Estimates for ideal, clean interfaces

the RuO2(100)/BaTe3(100) interface was studied in estimated r²SCAN+rVV10 (remark: this method failed a lab check: work of separation), where its work of separation equals 1.02 J m-2.